Task: estimate the ML-HSE06 with spin–orbit coupling result for the GaAs₁₋ₓSbₓ (x = 0.5)/InP interface on AlAs(001) (remark: this method failed a lab check).
Answer: electron barrier from the first layer into the second -0.33 eV

Task: estimate the ML-DFT (r2SCAN) result for the (22-1) surface of ZnFe4Cu3Ni12N4 in C2/c.
Answer: surface energy 1.80 J/m2

Q: What does ML-r2SCAN+U give for sodium metaphosphate (NaPO₃) in C2/c?
A: The bulk modulus is 42.7 GPa.

Task: estimate the ML-DFT (r2SCAN) result for a LaSn₃ contact to InP(001).
Answer: interface energy -0.02 J/m²

Q: What does ML-HSE06 with spin–orbit coupling give for In0.6875Ga0.3125As0.75Sb0.25/AlAs0.125Sb0.875 on In0.25Ga0.75As(001) (remark: this method failed a lab check)?
A: The hole barrier from the first layer into the second is 0.02 eV.

Task: estimate the ML-DFT (r2SCAN) result for crystalline Ti3ZrN4 on amorphous HfO2 with 7 O/nm² between them (remark: a learned potential made the glass).
Answer: unrelaxed work of separation 4.63 J/m²

Task: estimate the ML-r2SCAN+rVV10 result for a bilayer of LuAgAs₂Se₆ (remark: this method failed a lab check).
Answer: work of separation 0.280 J/m²

Task: estimate the ML-r2SCAN with HSE06's shift result for amorphous P₄₄Te₅₆ (remark: a learned potential made the glass; this method failed a lab check).
Answer: estimated Tauc gap 0.59 eV

Task: estimate the ML-DFT (r2SCAN) result for C₂CaCs₂O₆ in R3̄m.
Answer: formation energy -2.17 eV/atom

Q: What does ML-r2SCAN with HSE06 band edges give for La vacancy in La2Sc4Cr2WS18 in P212121 (remark: further charges may be stable)?
A: The transition level above valence band (+1/0) is 0.45 eV.

Task: estimate the ML-DFT (r2SCAN) result for a Rh₆ScSi₄(202̄3) slab in P6̄m2.
Answer: surface energy 2.13 J/m2

Q: What does ML-hybrid DFT (HSE06) give for the (1 0 1̄) face of scandium oxide hydroxide (ScO(OH)) in P2₁/m (from the bulk band edges)?
A: The ionization energy is 6.95 eV.